A fitted model's guesses for known or invented materials (not first-principles results)

With ML-HSE06 hybrid DFT, we obtain for a (1 0 -1)-oriented surface of O6Sn2Ti (C2/c, #15) (from the bulk band edges) a valence band maximum below the vacuum level of 8.78 eV.
With ML-r2SCAN meta-GGA, we obtain for the (21-30) surface of MgO (P63mc) (from the bulk band edges) a valence band maximum below the vacuum level of 5.87 eV.
Calculations on a (10-11)-oriented surface of O8Ti3Zn2 (R32, #155) (from the bulk band edges) with ML-HSE06 hybrid DFT yield a valence band maximum below the vacuum level of 8.23 eV.
Calculations on a (0 1 0)-oriented surface of GeLi2NiS4 (Pc, #7) (from the bulk band edges) with ML-r2SCAN meta-GGA yield a valence band maximum below the vacuum level of 5.80 eV.
With ML-HSE06 hybrid DFT, we obtain for a (01-12)-oriented surface of Ca3CsO6Os (R-3c, #167) (from the bulk band edges) a valence band maximum below the vacuum level of 2.97 eV.
With ML-HSE06 hybrid DFT, we obtain for the (20-21) surface of Pb2CdS3 (P3m1) (from the bulk band edges) a valence band maximum below the vacuum level of 5.02 eV.
With ML-r2SCAN meta-GGA, we obtain for the (001) surface of InV3O9 (P21/m) (from the bulk band edges) a valence band maximum below the vacuum level of 8.13 eV.
Calculations on a (1 0 -1)-oriented surface of BiCu3O4 (P-1, #2) (from the bulk band edges) with ML-r2SCAN meta-GGA yield a valence band maximum below the vacuum level of 4.59 eV.